| compound | symmetry | case | method | remark | result |
|---|---|---|---|---|---|
| orthorhombic Bi3Sb2Te5 | C222_1 | Br(Te) center | ML-HSE06 hybrid DFT | further charges may be stable | transition level ε(1+/0) measured from the VBM 0.55 eV |
| amorphous gallium-arsenic-selenium (18 at.% Ga, 10 at.% As and 72 at.% Se) | - | - | ML-r2SCAN+D3 | a learned potential made the glass | predicted band gap excluding tail states 1.38 eV |
| amorphous Mg61Si33Ti6 oxynitride with 14% N | - | - | ML-r2SCAN meta-GGA | a learned potential made the glass | ΔE_f -2.66 eV atom⁻¹ |
| triclinic C16H12FIO2S | P-1 | - | ML-r2SCAN+rVV10 | - | predicted bandgap energy 3.15 eV |
| Ni | P63/mmc | dilute Ag solute | ML-r2SCAN meta-GGA | - | impurity solution energy relative to its pure element 1.21 eV |
| HfMo2 deposited on AlAs(001) | - | - | ML-r2SCAN meta-GGA | - | interface energy 0.72 J/m² |
| single-layer BiOCl/Cd(0001) | - | - | ML-r2SCAN+rVV10 with HSE06 band edges | this method failed a lab check | Schottky barrier height for electrons -0.36 eV |
| YCo2In | Pmma | - | ML-r2SCAN meta-GGA | - | plasma frequency 2.92 eV |
| foordite (tin niobate) | - | V(O) center | ML-HSE06 hybrid DFT | further charges may be stable | transition level ε(1+/0) measured from the VBM 1.92 eV |
| rhombohedral Fe4AlSi3(10-17) slab | R3 | - | an ML model of the study of adsorption in HSE06+D4 (starting from r2SCAN+rVV10's structures) | - | E_ads(S) from HSE06+D4 -2.03 eV |
| tetragonal RbNa3Ca3I2Cl8 | I4/mmm | - | ML-r2SCAN+rVV10 | - | effective mass of electrons 0.47 m₀ |
| Sc4NiRu3 | P4/mmm | - | ML-r2SCAN meta-GGA | - | shear modulus of elasticity 63 GPa |